Surrogate-model predictions

Task: estimate the estimated DFT-HSE06 result for the complex formed by a substitutional Al impurity at the Si site and a Li interstitial defect in 4H-SiC (space group P6₃mc).
Answer: binding energy Eb for Fermi energy at mid-gap (positive = bound) 0.76 eV